Formula & Space group & System & Theory & Remark & Result \\
\hline
FeNiSi & Pnma, #62 & paired Ni-on-Fe and Fe-on-Ni antisites, charge: 0 & ML-r²SCAN & - & energy to exchange two nearby atoms 0.39 eV \\
Y$_{2}$Mo$_{3}$O$_{12}$ & C2/c, #15 & - & ML-HSE & - & predicted band gap 4.60 eV \\
Se in Cu at 850 K & - & - & ML-r²SCAN & - & free energy of segregation to grain boundaries -0.78 eV \\
Al$_{4}$GeSb$_{2}$Te & I$\bar{4}$2m, #121 & - & ML-r²SCAN & - & mean lattice thermal conductivity with one isotope of each element at 300 K by the Boltzmann equation in r2SCAN 30.6 W/(m K) \\
MgTaTiB8Mo & Cm & - & ML-r²SCAN & - & bulk modulus 252 GPa \\
a-SiO$_{2}$ with a largely disordered ZnZr overlayer & - & - & ML-r²SCAN & a learned potential made the glass & unrelaxed work of separation 2.39 J/m² \\
amorphous Se$_{0.97}$Ag$_{0.03}$ & - & - & ML-r²SCAN with HSE06's shift & a learned potential made the glass; this method failed a lab check & predicted Tauc gap 1.24 eV \\
amorphous Se$_{0.61}$S$_{0.39}$ & - & - & an ML model of a learned potential & - & density 3.30 g/cm³ \\
Zr$_{3}$Tc$_{2}$Pd & P4/mmm, #123 & - & ML-r²SCAN & - & energy of formation -0.58 eV/atom \\
amorphous Sb69Mg31 oxynitride with 22% N & - & - & ML-r²SCAN & a learned potential made the glass & formation energy -1.67 eV/atom \\
Mg$_{4}$CaSi$_{10}$O$_{25}$ & Cmme, #67 & - & ML-LDA & without LO-TO splitting & top optical phonon 1221 cm-1 \\
Al$_{6}$N & P$\bar{3}$1m, #162 & - & ML-r²SCAN+rVV10 & - & predicted band gap 0.00 eV \\
1L MoSSe (S side down) in contact with TiC(100) & - & - & ML-r²SCAN+rVV10 with HSE06 band edges & this method failed a lab check & electron barrier 0.35 eV \\
Li$_{6}$Zn$_{3}$N$_{4}$(0001) surface & P3m1, #156 & - & ML-r²SCAN+rVV10 & - & ionization energy 2.72 eV \\
ScIn3 on Ga2AsP(001) & - & - & ML-r²SCAN with HSE06 band edges & this method failed a lab check & electron barrier 0.74 eV \\
In$_{0.125}$Al$_{0.0625}$Ga$_{0.8125}$As/Ga$_{0.4375}$In$_{0.5625}$P heterojunction on GaAs(001) & - & - & ML-HSE06 + SOC & this method failed a lab check & hole barrier from the first layer into the second 0.47 eV \\
TiIrZn$_{2}$ & Pmmn, #59 & - & ML-r²SCAN & - & plasma frequency 3.89 eV \\
Sc$_{2}$S$_{3}$ & C2/c, #15 & - & ML-r²SCAN+rVV10 & without LO-TO splitting & top optical phonon 372 cm-1 \\
SrZn$_{2}$Ti$_{2}$O$_{7}$ & Imm2, #44 & - & ML-r²SCAN & - & electronic permittivity 4.62 \\
BaZrO$_{3}$/Ca$_{0.5}$Ba$_{0.5}$ZrO$_{3}$ heterojunction on Ba$_{0.5}$Ca$_{0.5}$ZrO$_{3}$(001) & - & - & an ML model of a dielectric-dependent hybrid + SOC & this method failed a lab check & electron barrier from the first layer into the second 0.22 eV \\
Ir(001)/NaTaO$_{3}$(010) (orthorhombic perovskite structure) & - & - & ML-r²SCAN+rVV10 & this method failed a lab check & work of separation 0.82 J/m² \\
TiCd(100) surface & Fm$\bar{3}$m, #225 & - & ML-r²SCAN & - & surface energy 1.38 J/m2 \\
cubic La$_{2}$Hf$_{2}$O$_{7}$(110)/monoclinic Y$_{2}$MoO$_{6}$(100) heterojunction & - & - & ML-r²SCAN+rVV10 with HSE06 band edges & - & valence offset (film less substrate) -0.37 eV \\
Hf$_{36}$YSi$_{17}$C$_{18}$ & P$\bar{6}$m2, #187 & - & ML-r²SCAN & - & energy of formation -0.85 eV/atom \\
Bi$_{6}$TiO$_{8}$(SbO$_{4}$)$_{2}$ & C2, #5 & - & ML-r²SCAN & - & hole mass 6.0 m_e \\
In2AsN & I4/mcm & (110) surface & ML-r²SCAN & - & surface energy 0.57 J/m2 \\
ScNb3C3 & Pm-3m & (110) surface & ML-r²SCAN & - & adsorption energy of OOH by r2SCAN 1.61 eV \\
K2S3O6 & Pnma & (210) surface & ML-r²SCAN & - & ionization energy 6.05 eV \\
P-3m1 PtSe2(0001) on Cmc21 Si2N2O(110) & - & - & ML-r²SCAN+rVV10 with HSE06 band edges & this method failed a lab check & electron barrier 4.71 eV \\
Ti3Os2 & P4/mmm & (001) surface & ML-r²SCAN & - & surface energy 2.33 J/m2 \\
amorphous S$_{0.44}$Si$_{0.25}$P$_{0.17}$Se$_{0.14}$ & - & - & ML-r²SCAN+D3 & a learned potential made the glass & predicted gap without tail states 2.48 eV \\
Ga6SeI14O & C2 & - & ML-HSE & - & predicted band gap 2.89 eV \\